Values estimated by a neural network for possibly hypothetical materials (not simulated directly)

| compound | space group | method | remark | predicted minimum direct band gap [eV] |
|---|---|---|---|---|
| LaCuO2 | R-3m | ML-DFT-r2SCAN | - | 2.83 |
| Y5O4Cl7 | C2 | ML-DFT-r2SCAN | - | 5.21 |
| magnesium strontium oxide Mg7Sr2O9 | Fm-3m | ML-r²SCAN+U | - | 4.00 |
| sodium zinc thallium oxide NaZn2TlO4 | I-42m | ML-DFT-HSE06 | - | 1.61 |
| Al4As3La2P3 | C2/c | ML-DFT-HSE06 | - | 1.23 |
| AlP2RbS6 | Fdd2 | ML-DFT-r2SCAN | - | 3.29 |
| Ba12Ag24CdN10Te10 | P-1 | ML-DFT-HSE06 | - | 1.26 |
| sodium iridium copper hydride Na2IrCuH6 | P-3m1 | ML-DFT-HSE06 | - | 2.78 |
| iron gallium nitride FeGaN2 | P2_1/c | ML-r²SCAN+rVV10 | - | 1.07 |
| sodium magnesium gallium oxide NaMgGaO3 | Pnma | ML-HSEsol | - | 4.70 |
| Bi2N6O15S3Ti6 | Pc | ML-DFT-HSE06 | - | 2.89 |
| manganese scandium sulfide Mn2Sc2S5 | C222_1 | ML-DFT-HSE06 | - | 2.12 |
| O24P6Sb2TiV3 | P1 | ML-DFT-HSE06 | - | 1.89 |
| sodium cerium copper sulfide NaCeCuS3 | Cmcm | ML-DFT-HSE06 | - | 1.78 |
| Ge3Se6W | C2/c | ML-DFT-HSE06 | - | 0.98 |
| Te14H10ClN3Se | P-1 | ML-r²SCAN+rVV10 | - | 1.09 |
| Sr2Li4CaCdF12 | P21/c | ML-DFT-HSE06 | - | 7.89 |
| Nd2CuPtO6 | C2/m | ML-DFT-r2SCAN | 4f levels left out | 0.95 |
| calcium yttrium platinum oxide CaY2PtO5 | P4/mbm | ML-DFT-HSE06 | - | 3.90 |
| barium molybdenum oxide BaMo2O4 | Fd-3m | ML-r²SCAN+U | - | 2.71 |
| Ga3GdGe2O15Ta2 | C2/m | ML-r²SCANh | - | 4.99 |
| Br2ILiMg | Cmcm | ML-DFT-HSE06 | - | 4.94 |
| thallium bismuth ditelluride (TlBiTe2) | P6_3/mmc | ML-DFT-HSE06 | - | 0.75 |
| ClFeH4Na2 | I4_1/a | ML-DFT-HSE06 | - | 3.11 |
| C2S (Ca2SiO4) | P2_1/c | ML-GW (G₀W₀@r²SCAN) | - | 8.02 |
| Cs2KTiBr6 | Immm | ML-r²SCAN+U | - | 1.59 |
| KCaBr2Cl | Cmcm | ML-r²SCAN+rVV10 | - | 5.10 |
| lithium magnesium zinc oxide Li2MgZn2O4 | C2/m | ML-DFT-HSE06 | - | 4.12 |
| Li2SSe3SiSn | Cm | ML-DFT-HSE06 | - | 2.21 |
| Zn2SnP4O14 | C2 | ML-DFT-HSE06 | - | 5.69 |
| Fe3Na6O21P2V4 | P-1 | ML-r²SCAN+U | - | 1.01 |
| cesium potassium sulfide Cs3KS3 | P2_1/c | ML-DFT-HSE06 | - | 3.00 |